Surrogate-model predictions

{"compound": "film of AgGaTe2(110) on CdSnAs2(110)", "method": "ML-estimated r2SCAN+rVV10", "work of separation [J/m^2]": 1.05}
{"compound": "film of TbHg(100) on Sn2S3(001)", "method": "ML-estimated r2SCAN+rVV10", "remark": "this method failed a lab check: work of separation", "work of separation [J/m^2]": 4.02}
{"compound": "film of Nb3Se4(10-10) on Cs2PtCl6(110)", "method": "ML-estimated r2SCAN+rVV10", "remark": "this method failed a lab check: work of separation", "work of separation [J/m^2]": 0.98}
{"compound": "film of Ni3Si(110) on InP(110)", "method": "ML-estimated r2SCAN+rVV10", "remark": "this method failed a lab check: work of separation", "work of separation [J/m^2]": 3.19}
{"compound": "film of CuAu(001) on PtGeSe(010)", "method": "ML-estimated r2SCAN+rVV10", "remark": "this method failed a lab check: work of separation", "work of separation [J/m^2]": 1.94}
{"compound": "film of NbTe4(100) on MoP(0001)", "method": "ML-estimated r2SCAN+rVV10", "work of separation [J/m^2]": 2.55}
{"compound": "film of RbSmS2(0001) on CdBr2(0001) [4H polytype]", "method": "ML-estimated r2SCAN+rVV10", "work of separation [J/m^2]": 0.23}
{"compound": "film of Ir2P(100) on NbO(100)", "method": "ML-estimated r2SCAN+rVV10", "work of separation [J/m^2]": 5.63}
{"compound": "Fm-3m CsH(100) on Cmcm CaSO4(010)", "method": "ML-estimated r2SCAN+rVV10", "work of separation [J/m^2]": 0.35}
{"compound": "Mo(110) on Pt-ended PtCoO2(0001) (delafossite structure)", "method": "ML-estimated r2SCAN+rVV10", "remark": "this method has passed no lab check, and failed one on pairs that react", "work of separation [J/m^2]": 6.61}
{"compound": "P6/mmm ThNi2(10-10) on P63/mmc Ta3AlC2(0001)", "method": "ML-estimated r2SCAN+rVV10", "work of separation [J/m^2]": 5.05}
{"compound": "Pnma Nb2C(100) on Pmn21 Cu2MgSiSe4(010)", "method": "ML-estimated r2SCAN+rVV10", "remark": "this method failed a lab check: work of separation", "work of separation [J/m^2]": 2.13}
{"compound": "film of Pd7Se4(100) on Na(110)", "method": "ML-estimated r2SCAN+rVV10", "work of separation [J/m^2]": 1.62}
{"compound": "film of Ca4Al6O13(100) on Cu2CdGeTe4(001)", "method": "ML-estimated r2SCAN+rVV10", "work of separation [J/m^2]": 0.53}
{"compound": "I4/mcm Ni2B(101) on I4/mcm Nb5Si3(100)", "method": "ML-estimated r2SCAN+rVV10", "work of separation [J/m^2]": 4.51}
{"compound": "film of Pr2O2S(01-11) on ScAlCO(01-12)", "method": "ML-estimated r2SCAN+rVV10", "work of separation [J/m^2]": 0.79}
{"compound": "film of KI(100) on Sr2Ge(100)", "method": "ML-estimated r2SCAN+rVV10", "work of separation [J/m^2]": 0.44}
{"compound": "film of Cd(0001) on KAlF4(001)", "method": "ML-estimated r2SCAN+rVV10", "remark": "this method failed a lab check: work of separation", "work of separation [J/m^2]": 0.16}
{"compound": "Pnma LaYO3(001) on P-43m Cu3TaTe4(110)", "method": "ML-estimated r2SCAN+rVV10", "work of separation [J/m^2]": 0.8}
{"compound": "film of Ti3Se4(10-10) on Au(110)", "method": "ML-estimated r2SCAN+rVV10", "work of separation [J/m^2]": 1.58}
{"compound": "fluorite-type BaF2(111) covered by NiAl(110)", "method": "ML-estimated r2SCAN+rVV10", "remark": "this method failed a lab check: a work of adhesion's change between two substrates", "work of separation [J/m^2]": 0.75}
{"compound": "film of ScGe(001) on Ba4Sb2O(001)", "method": "ML-estimated r2SCAN+rVV10", "remark": "this method failed a lab check: work of separation", "work of separation [J/m^2]": 1.04}
{"compound": "film of LuS(100) on AlP(110)", "method": "ML-estimated r2SCAN+rVV10", "remark": "this method failed a lab check: work of separation", "work of separation [J/m^2]": 1.14}
{"compound": "P63/mcm Zr5Si3(10-10) on Pm-3m CsPbCl3(110)", "method": "ML-estimated r2SCAN+rVV10", "remark": "this method failed a lab check: work of separation", "work of separation [J/m^2]": 1.94}
{"compound": "film of ErSb(100) on GaAs(100)", "method": "ML-estimated r2SCAN+rVV10", "remark": "this method failed a lab check: work of separation", "work of separation [J/m^2]": 0.89}
{"compound": "film of PdHg(101) on Zr3AlN(001)", "method": "ML-estimated r2SCAN+rVV10", "work of separation [J/m^2]": 2.84}
{"compound": "anti-CdI2-type Ta2C(01−11) covered by Pd(001)", "method": "ML-estimated r2SCAN+rVV10", "remark": "this method has passed no lab check, and failed one on pairs that react", "work of separation [J/m^2]": 4.32}
{"compound": "film of TiW(111) [bcc (111)] on GaAs(110)", "method": "ML-estimated r2SCAN+rVV10", "remark": "this method failed a lab check: work of separation", "work of separation [J/m^2]": 2.88}
{"compound": "ruthenium diboride-type RuB2(210) covered by Rh(001)", "method": "ML-estimated r2SCAN+rVV10", "remark": "this method has passed no lab check, and failed one on pairs that react", "work of separation [J/m^2]": 4.45}
{"compound": "film of Ti3InN(110) on TaSi2(10-10)", "method": "ML-estimated r2SCAN+rVV10", "work of separation [J/m^2]": 4.37}
{"compound": "film of Zr3O(0001) on BAs(100)", "method": "ML-estimated r2SCAN+rVV10", "remark": "this method failed a lab check: work of separation", "work of separation [J/m^2]": 3.85}
{"compound": "film of Hf3Si2(110) on hexagonal CdS(11-20)", "method": "ML-estimated r2SCAN+rVV10", "remark": "this method failed a lab check: work of separation", "work of separation [J/m^2]": 2.75}